compound  method  n-SBH [eV]
V(110)/SnO2(110) interface  ML-r2SCAN+rVV10 with HSE06 band edges  -0.49
Zr(0001)/LaPO4(001) interface  ML-r2SCAN+rVV10 with HSE06 band edges  2.33
Pd(001)/MgF2(101) interface  ML-r2SCAN+rVV10 with HSE06 band edges  3.79
Pd(111)/Nb2O5(110) interface  ML-r2SCAN+rVV10 with HSE06 band edges  1.68
Au(111)/rutile-structured GeO2(101) interface  ML-r2SCAN+rVV10 with HSE06 band edges  0.58
Na(110) on AlF3(11−20) (rhombohedral trifluoride structure)  ML-r2SCAN+rVV10 with HSE06 band edges  1.48
Co(0001)/CuAlO2(01−12) interface  ML-r2SCAN+rVV10 with HSE06 band edges  1.79
CuPd(110)/α-cristobalite-structured SiO2(111) interface  ML-r2SCAN+rVV10 with HSE06 band edges  5.00
Cu(001) on ZnAl2O4(001) (spinel structure)  ML-r2SCAN+rVV10 with HSE06 band edges  2.42
Au(001) on Nb2O5(100) (B-type pentoxide structure)  ML-r2SCAN+rVV10 with HSE06 band edges  0.42
Zn(0001)/Li3PO4(010) interface  ML-r2SCAN+rVV10 with HSE06 band edges  4.28
Ir(111)/BeO(11−20) interface  ML-r2SCAN+rVV10 with HSE06 band edges  5.76